Machine-learning estimates for possibly hypothetical materials (not simulated directly):

Ta$_{5}$As$_{3}$ in P6$_{3}$/mcm, pair of Ta_As and As_Ta antisite defects, charge: 0; ML-DFT (r2SCAN); ΔE for site exchange of a nearby atom pair 2.16 eV
junction between InSb and GaSb, coherently strained to (001)-oriented In$_{0.125}$Al$_{0.875}$As; ML-HSE06+SOC (remark: this method failed a lab check); valence band offset E$_{v}$(InSb) − E$_{v}$(GaSb) 0.33 eV
SrSiN$_{2}$ in Pnnm; ML-HSEsol; ε$_{∞}$ 4.31
CuAl (11$\bar{2}$)/Mg$_{4}$Nb$_{2}$O$_{9}$ (0001) interface, fit 2; ML-r²SCAN+rVV10 with HSE06 band edges (remark: this method failed a lab check); Φ$_{Bn}$ 0.84 eV
P42/nmc Nb4O5(101) on Pna21 MgGeN2(100); ML-r²SCAN+rVV10 with HSE06 band edges (remark: this method failed a lab check); Φ$_{Bn}$ 1.61 eV
W$_{2}$U$_{11}$Li$_{8}$Na$_{2}$O$_{44}$ in P$\bar{1}$; ML-DFT (r2SCAN); effective mass of a hole (m*$_{h}$) 5.8 m0
Hf$_{5}$Zn$_{4}$Ca$_{8}$Si$_{3}$O$_{28}$ in P1; ML-DFT (r2SCAN); electron band mass 0.56 m0
YGe$_{3}$ (010)/Ca$_{3}$SnO (110) interface; ML-r²SCAN+rVV10 with HSE06 band edges (remark: this method failed a lab check); Φ$_{Bn}$ 0.66 eV
Sc$_{2}$Mn$_{2}$GeO$_{12}$ in P$\bar{1}$; ML-r²SCAN+rVV10; bulk modulus K 42.3 GPa
Ga$_{3}$Mn$_{4}$W in P4/mmm; ML-DFT (r2SCAN); rigidity modulus 62 GPa
LaAlO$_{2}$ in R$\bar{3}$m, (10$\bar{1}$7) facet; ML-DFT (r2SCAN); electron work function 2.72 eV
AlB$_{2}$ (10$\bar{1}$1)/rhombohedral Al$_{2}$O$_{3}$ (01$\bar{1}$2) interface, fit 2; ML-r²SCAN+rVV10 with HSE06 band edges (remark: this method failed a lab check); Φ$_{Bn}$ 3.34 eV
Ta$_{3}$N$_{4}$ in Pnma, (100) facet; an ML model of the study of adsorption in HSE06+D4 (starting from r²SCAN's structures); HSE06+D4 adsorption energy of hydrogen -1.16 eV
Ac$_{2}$S$_{3}$O$_{12}$ in C2/c, (010) facet, from the bulk band edges; ML-hybrid DFT (HSE06); ionisation energy 8.80 eV
RhTe2 on O-terminated diamond(111); ML-DFT (r2SCAN); interface energy E$_{int}$ -1.40 J/m^2
amorphous Ta$_{48}$Co$_{19}$W$_{33}$ alloy; ML-DFT (r2SCAN) (remark: a learned potential made the glass); ΔE$_{form}$ 0.18 eV/atom
ReCa$_{9}$ in P$\bar{3}$m1; ML-DFT (r2SCAN); predicted E$_{g}$ 0.00 eV
amorphous 79.2SiO$_{2}$-16.7SrO-4.2Al$_{2}$O$_{3}$ (mol%); ML-r²SCAN with HSE06's shift (remark: a learned potential made the glass; this method failed a lab check); predicted Tauc bandgap E$_{g}$ 6.73 eV
MnScO3 in P63/mmc; ML-r²SCAN+U and PBEsol+U; static dielectric constant κ 30.0
junction between Cd$_{0.25}$Mg$_{0.75}$S$_{0.625}$Se$_{0.375}$ and In$_{0.4375}$Al$_{0.5625}$As$_{0.5}$P$_{0.5}$, coherently strained to (001)-oriented InP; ML-HSE06+SOC (remark: this method failed a lab check); valence band offset E$_{v}$(Cd$_{0.25}$Mg$_{0.75}$S$_{0.625}$Se$_{0.375}$) − E$_{v}$(In$_{0.4375}$Al$_{0.5625}$As$_{0.5}$P$_{0.5}$) -1.41 eV
SnTe (100) on a WSe$_{2}$ (0001) substrate; ML-r²SCAN+rVV10 with HSE06 band edges; valence band offset E$_{v}$(SnTe) − E$_{v}$(WSe$_{2}$) 0.93 eV
Sn$_{3}$TeS$_{2}$ in P$\bar{3}$m1; ML-DFT (r2SCAN); predicted E$_{g}$ 0.00 eV
HfAs$_{2}$ (hafnium diarsenide) in Cmcm, (130) facet; ML-DFT (LDA); electron work function 4.63 eV
FeMnLa$_{3}$S$_{7}$ in P6$_{3}$, manganese antisite on the iron site; ML-r²SCAN+rVV10 with HSE06 band edges (remark: further charges may be stable); (0/-1) thermodynamic transition level above the valence band edge 1.03 eV